crystal; symmetry; theory; remark; result
La3GdV4O16; I41/a; ML-r²SCAN; -; m_h 5.2 m0
SiGe (Ge content 71.875%)/AlAsP (P content 50%) heterojunction, pseudomorphic on InP(001); -; ML-HSE06 + SOC; this method failed a lab check; ΔE_c (AlAs0.5P0.5 relative to Si0.28125Ge0.71875) 0.11 eV
MnGaCoNi; Pmmm; ML-r²SCAN; -; B_0 171 GPa
Cs4MnF6; Pbcm; ML-r²SCAN; -; optical dielectric constant calculated with r2SCAN 2.34